Machine-learning estimates, not calculations

rock-salt ZrN (space group Fm-3m), migration of the Cu_N–V_N pair
functional: surrogate r2SCAN
migration barrier: 3.52 eV